Values estimated by a neural network (not calculations)

[ML-r²SCAN] orthorhombic La2AuSnSi2 [Fmmm] (remark: probably metallic, and in good metals electrons carry most of the heat): amorphous limit of the lattice thermal conductivity = 0.642 W/mK
[ML-r²SCAN] cubic Bi2NbAl [Fm-3m] (remark: probably metallic, and in good metals electrons carry most of the heat): amorphous limit of the lattice thermal conductivity = 0.500 W/mK
[ML-r²SCAN] cubic BaSr12Ni6 [Im-3] (remark: probably metallic, and in good metals electrons carry most of the heat): amorphous limit of the lattice thermal conductivity = 0.313 W/mK
[ML-r2SCAN+rVV10] Ti3Se2 [I4/mmm] (remark: probably metallic, and in good metals electrons carry most of the heat): amorphous limit of the lattice thermal conductivity = 0.828 W/mK
[ML-r²SCAN] tetragonal DyNiPt4 [I4/mmm] (remark: probably metallic, and in good metals electrons carry most of the heat): amorphous limit of the lattice thermal conductivity = 0.737 W/mK
[ML-r2SCAN+rVV10] hexagonal CuCd3 [P6_3/mmc] (remark: probably metallic, and in good metals electrons carry most of the heat): amorphous limit of the lattice thermal conductivity = 0.613 W/mK
[ML-r²SCAN] Hf2Te3 [Cc] (remark: probably metallic, and in good metals electrons carry most of the heat): amorphous limit of the lattice thermal conductivity = 0.455 W/mK
[ML-r²SCAN] Ca3Lu11MnPd3 [Imm2] (remark: probably metallic, and in good metals electrons carry most of the heat): amorphous limit of the lattice thermal conductivity = 0.409 W/mK
[ML-r²SCAN] hexagonal Sr7Ag3 [P6_3mc] (remark: probably metallic, and in good metals electrons carry most of the heat): amorphous limit of the lattice thermal conductivity = 0.248 W/mK
[ML-r²SCAN] Dy12Cu10Ag3S14 [P-43n] (remark: probably metallic, and in good metals electrons carry most of the heat): amorphous limit of the lattice thermal conductivity = 0.721 W/mK
[ML-r²SCAN] tetragonal Au2RhIn [P4/mmm] (remark: probably metallic, and in good metals electrons carry most of the heat): amorphous limit of the lattice thermal conductivity = 0.654 W/mK
[ML-r²SCAN] Ba2CaIn2O6 [I4/mmm]: amorphous limit of the lattice thermal conductivity = 0.93 W/mK
[ML-r2SCAN+U] orthorhombic K3Ca2Co5F22 [Fmm2]: amorphous limit of the lattice thermal conductivity = 0.99 W/mK
[ML-r²SCAN] cubic Bi6In2Li [Fm-3m] (remark: probably metallic, and in good metals electrons carry most of the heat): amorphous limit of the lattice thermal conductivity = 0.242 W/mK
[ML-r²SCAN] Ba2SrCa9N8 [C2/m]: amorphous limit of the lattice thermal conductivity = 0.826 W/mK
[ML-r²SCAN] tetragonal Ca5PtAu4 [P4/mmm] (remark: probably metallic, and in good metals electrons carry most of the heat): amorphous limit of the lattice thermal conductivity = 0.453 W/mK